Learned estimates of DFT results for possibly hypothetical materials

AlZrNbO6 in P42nm; ML-r2SCAN+U (remark: without LO-TO splitting); highest optical phonon frequency at Γ 831 cm^-1
LaHgGaTiSe6 in Pc, No. 7; ML-r2SCANh (remark: without LO-TO splitting); highest optical phonon frequency at Γ 316 cm^-1
GeMoO5 in P4/n, No. 85; ML-r2SCAN+U (remark: without LO-TO splitting); highest optical phonon frequency at Γ 995 cm^-1
GaAl15C8S8 in C2, No. 5; ML-r2SCAN (remark: without LO-TO splitting); highest optical phonon frequency at Γ 763 cm^-1
CdAg2GeTe3S in Pmn21, No. 31; ML-r2SCAN (remark: without LO-TO splitting); highest optical phonon frequency at Γ 331 cm^-1
BaAg2SiS4 in I222, No. 23; ML-r2SCAN (remark: without LO-TO splitting); highest optical phonon frequency at Γ 503 cm^-1
MnSnVO6 in P21, No. 4; ML-PBEsol+U (remark: without LO-TO splitting); highest optical phonon frequency at Γ 785 cm^-1
Y3Ti5N8 in R-3m, No. 166; ML-r2SCAN (remark: without LO-TO splitting); highest optical phonon frequency at Γ 629 cm^-1
YCrF6 in R-3, No. 148; ML-r2SCAN+U (remark: without LO-TO splitting); highest optical phonon frequency at Γ 626 cm^-1
TiCO3 in C2/m, No. 12; ML-r2SCAN+U (remark: without LO-TO splitting); highest optical phonon frequency at Γ 1641 cm^-1
Y(SeO3)F in P3; ML-r2SCAN (remark: without LO-TO splitting); highest optical phonon frequency at Γ 843 cm^-1
Pr3C2O9 in P-1, No. 2; ML-HSE06 (remark: without LO-TO splitting); highest optical phonon frequency at Γ 1596 cm^-1
SrNi7Po12 in Im-3, No. 204; ML-r2SCAN+U (remark: without LO-TO splitting); highest optical phonon frequency at Γ 196 cm^-1
Cs2Ca2Si3O9 in Pc, No. 7; ML-r2SCAN (remark: without LO-TO splitting); highest optical phonon frequency at Γ 1071 cm^-1
CaZn2SbP in I4/mmm; ML-r2SCAN (remark: without LO-TO splitting); highest optical phonon frequency at Γ 308 cm^-1
CsSi3As3 in Pbam; ML-r2SCAN+rVV10 (remark: without LO-TO splitting); highest optical phonon frequency at Γ 468 cm^-1